# Machine-learning estimates for real and hypothetical materials (not first-principles results)

We ran ML-DFT-r2SCAN on tetragonal HfZn₂Pt₃Rh₆ in P4/nmm, No. 129 and found that its rms band velocity at the Fermi level is 3.8 ×10⁵ m/s.

We ran ML-DFT-r2SCAN on monoclinic Ba₂₁Sr₂₉Ca₂₁Al₄ in Pm, No. 6 and found that its rms band velocity at the Fermi level is 1.8 ×10⁵ m/s.

When monoclinic Y₁₂MgAl₃In₇Pd in Cm, No. 8 is calculated with ML-DFT-r2SCAN, the rms band velocity at the Fermi level is 2.7 ×10⁵ m/s.

We ran ML-DFT-r2SCAN on orthorhombic CaNiSn₃ in Cmmm, No. 65 and found that its rms band velocity at the Fermi level is 6.7 ×10⁵ m/s.

We ran ML-DFT-r2SCAN on trigonal MnPd₃Ga₆ in P3m1, No. 156 and found that its rms band velocity at the Fermi level is 6.6 ×10⁵ m/s.

When orthorhombic La₂Ag₃In₅ in Ibam, No. 72 is calculated with ML-DFT-r2SCAN, the rms band velocity at the Fermi level is 5.7 ×10⁵ m/s.

We ran ML-DFT-r2SCAN on orthorhombic ScThPd₂ in Cmmm, No. 65 and found that its rms band velocity at the Fermi level is 4.9 ×10⁵ m/s.

We ran ML-DFT-r2SCAN on Cu5GaAl2 in I4/mmm and found that its rms band velocity at the Fermi level is 11 ×10⁵ m/s.

We ran ML-DFT-r2SCAN on monoclinic Ca₂AuP₃ in P2₁/c, No. 14 and found that its rms band velocity at the Fermi level is 3.2 ×10⁵ m/s.

We ran ML-DFT-r2SCAN on monoclinic InNb₅N₈ in C2/m, No. 12 and found that its rms band velocity at the Fermi level is 3.3 ×10⁵ m/s.

When rhombohedral Sc₂FeCoGe₂C in R-3m, No. 166 is calculated with ML-DFT-r2SCAN, the rms band velocity at the Fermi level is 2.4 ×10⁵ m/s.

When orthorhombic Pt₄AsP₃ in Pmm2, No. 25 is calculated with ML-DFT-r2SCAN, the rms band velocity at the Fermi level is 5.9 ×10⁵ m/s.

We ran ML-DFT-r2SCAN on trigonal Ti₄Nb₂V₃B₆ in P-3m1, No. 164 and found that its rms band velocity at the Fermi level is 2.6 ×10⁵ m/s.

When trigonal Ca₂Fe₅S₄ in P3m1, No. 156 is calculated with ML-DFT-r2SCAN, the rms band velocity at the Fermi level is 1.8 ×10⁵ m/s.

We ran ML-DFT-r2SCAN on Co5Zn3In8 in P2/m and found that its rms band velocity at the Fermi level is 3.2 ×10⁵ m/s.

When orthorhombic Mo₁₂MnGa₃ in Pnnm, No. 58 is calculated with ML-DFT-r2SCAN, the rms band velocity at the Fermi level is 2.9 ×10⁵ m/s.